ML-RPBE gives the (010) surface of Sr6Ag10Sn3Hg3Se3S17 (Cm) a DFT (RPBE) adsorption energy for H* of 0.1 eV.

an ML model of the study of adsorption in HSE06+D4 (starting from r²SCAN+rVV10's structures) gives the (0001) Re2As3Se3 surface (R-3m) a S* adsorption energy ΔE_ads (hybrid DFT, HSE06+D4) of 0.5 eV.

an ML model of the study of adsorption in HSE06 (starting from r²SCAN+rVV10's structures) gives the (0001) AgSbP2Se6 surface (R-3) a CO adsorption energy (HSE06) of -0.1 eV.

an ML model of the study of adsorption in HSE06 (starting from r²SCAN's structures) gives the (110) Cu4CrP4 surface (I4/m) a HCOO adsorption energy (HSE06) of -0.9 eV.

ML-RPBE gives the (001) La2HAu surface (Amm2) a DFT (RPBE) adsorption energy for O* of -2.4 eV.

ML-RPBE gives the (101) surface of BaYO(BO3) (C2) a DFT (RPBE) adsorption energy for S* of 0.3 eV.

an ML model of the study of adsorption in HSE06+D4 (starting from r²SCAN's structures) gives the (110) surface of Ca2TiSe4 (Cm) an energy of adsorption of OH from the D4-corrected HSE06 hybrid functional of 0.1 eV.

ML-r²SCAN predicts that the (310) Ba6Al4CuSn5 surface (Cmcm) has a ΔE_CO* (r2SCAN) of -1.1 eV.

ML-r²SCAN gives the (111) K2TiOS2 surface (C2/c) an E_ads(N) from r2SCAN of 1.7 eV.

ML-r²SCAN gives the (10-1) ordered TiGe0.75Si0.25 surface (P2_1/m) an E_ads(H) from r2SCAN of -0.1 eV.

ML-r²SCAN gives the (10-10) La2Pd6P3 surface (P-62m) an E_ads(F) from r2SCAN of -2.3 eV.

ML-BEEF-vdW, on RPBE's structures predicts that the (001) Fr2PdBi2 surface (Cmcm) has a H adsorption energy (BEEF-vdW) of 0.4 eV.

ML-RPBE predicts that the (0001) Ba2Sr14TbCr7O4 surface (P-3m1) has a DFT (RPBE) adsorption energy for H* of -0.7 eV.

an ML model of the study of adsorption in HSE06 (starting from r²SCAN's structures) predicts that the (111) AlZnPt2 surface (P4/mmm) has a HSE06 ΔE_ads(F) of -0.8 eV.

ML-r²SCAN predicts that the (100) surface of Zn2GeO3 (Fm-3c) has an E_ads(H) from r2SCAN of 0.5 eV.

an ML model of the study of adsorption in HSE06+D4 (starting from r²SCAN's structures) gives the (0001) Mn2BiSb surface (P-6m2) an energy of adsorption of OH from the D4-corrected HSE06 hybrid functional of -0.8 eV.

ML-RPBE gives the (010) HfBaTe surface (Cmm2) a RPBE-calculated adsorption energy E_ads for CH3 of 0.6 eV.

ML-r²SCAN predicts that the (010) RhBi surface (Cmcm) has an E_ads(H) from r2SCAN of -0.5 eV.

ML-r²SCAN gives the (10-10) surface of Sr2Cu6P3 (P-62m) a ΔE_NH3* (r2SCAN) of -0.9 eV.

an ML model of the study of adsorption in HSE06+D4 (starting from r²SCAN's structures) gives the (100) V2FeNiSn2 surface (I-42d) an O* adsorption energy ΔE_ads (hybrid DFT, HSE06+D4) of -1.8 eV.

ML-RPBE predicts that the (01-15) CaIrSi3 surface (R-3) has a RPBE-calculated adsorption energy E_ads for OH of -1.3 eV.

an ML model of the study of adsorption in HSE06+D4 (starting from r²SCAN's structures) predicts that the (001) surface of RaAl2ZrO6 (C2/c) has a F* adsorption energy ΔE_ads (hybrid DFT, HSE06+D4) of 1.8 eV.

ML-RPBE gives the (11-1) Cu2HgGeSeS3 surface (Cm) a DFT (RPBE) adsorption energy for N* of 2.2 eV.

ML-r²SCAN gives the (111) Ti3Ge6Pd20Au10 surface (Im-3m) an E_ads(F) from r2SCAN of -1.4 eV.

ML-BEEF-vdW, on RPBE's structures gives the (100) Ti2VSi6 surface (C222) a H adsorption energy (BEEF-vdW) of -0.2 eV.

ML-r²SCAN predicts that the (001) RbV4Se4S4 surface (Cm) has an E_ads(H) from r2SCAN of -0.1 eV.

ML-RPBE gives the (001) Ta2Hf2C3 surface (C2/m) a DFT (RPBE) adsorption energy for H* of -1.2 eV.

ML-RPBE predicts that the (110) surface of manganese aluminum (MnAl) (Pm-3m) has a DFT (RPBE) adsorption energy for S* of -1.6 eV.

ML-RPBE predicts that the (100) surface of LuNiGa2 (Pnma) has a RPBE-calculated adsorption energy E_ads for CH3 of 0.4 eV.

an ML model of the study of adsorption in HSE06 (starting from r²SCAN's structures) gives the (010) surface of La3SbO7 (Cmcm) an OH adsorption energy (HSE06) of 0.7 eV.

ML-r²SCAN gives the (101) Ra3SrTi4O12 surface (I4mm) a ΔE_CH3* (r2SCAN) of 1.0 eV.

an ML model of the study of adsorption in HSE06 (starting from r²SCAN's structures) predicts that the (001) TlPt8Se14S2 surface (Pm) has a HSE06 ΔE_ads(S) of 0.8 eV.